According to ML-r²SCAN, ScCo2P2 in P3m1, trigonal has a net magnetic moment of 0.005 μB per atom.